Estimated by a model fitted to DFT

{"compound": "Zr(0001) on CaTiO3(001) (orthorhombic perovskite structure)", "method": "ML-predicted r2SCAN+rVV10", "remark": "this method failed a lab check: a work of adhesion's change between two substrates", "work of separation [J/m²]": 2.39}
{"compound": "P6/mmm TiB2(0001) on I4/mcm Ir3Si(101)", "method": "ML-predicted r2SCAN+rVV10", "work of separation [J/m²]": 6.6}
{"compound": "P63/mmc Os(10-10) on Pm-3m LaCd(110)", "method": "ML-predicted r2SCAN+rVV10", "work of separation [J/m²]": 3.63}
{"compound": "rhombohedral RbSmS2(0001) with a cubic VH2(110) overlayer", "method": "ML-predicted r2SCAN+rVV10", "remark": "this method failed a lab check: work of separation", "work of separation [J/m²]": 0.25}
{"compound": "orthorhombic Ta3N5(001) with a D03 Fe3Al(100) overlayer", "method": "ML-predicted r2SCAN+rVV10", "remark": "this method failed a lab check: work of separation", "work of separation [J/m²]": 3.05}
{"compound": "orthorhombic CsCuO(110) with an orthorhombic PtGe(001) overlayer", "method": "ML-predicted r2SCAN+rVV10", "remark": "this method failed a lab check: work of separation", "work of separation [J/m²]": 0.57}
{"compound": "Fm-3m DyH2(110) on P42/mnm V8N(100)", "method": "ML-predicted r2SCAN+rVV10", "work of separation [J/m²]": 2.46}
{"compound": "F-43m NbFeSb(110) on Fm-3m BaF2(110)", "method": "ML-predicted r2SCAN+rVV10", "work of separation [J/m²]": 0.97}
{"compound": "cubic VN(100) with a hexagonal Zr(10-11) overlayer", "method": "ML-predicted r2SCAN+rVV10", "work of separation [J/m²]": 3.46}
{"compound": "hexagonal VB2(10-12) with a CrB-type NiB(110) overlayer", "method": "ML-predicted r2SCAN+rVV10", "work of separation [J/m²]": 4.37}
{"compound": "orthorhombic Ag2O3(010) with a trigonal NiTe2(0001) overlayer", "method": "ML-predicted r2SCAN+rVV10", "remark": "this method failed a lab check: work of separation", "work of separation [J/m²]": 2.59}
{"compound": "cubic MgS(100) with a hexagonal Mg(10-10) overlayer", "method": "ML-predicted r2SCAN+rVV10", "remark": "this method failed a lab check: work of separation", "work of separation [J/m²]": 0.47}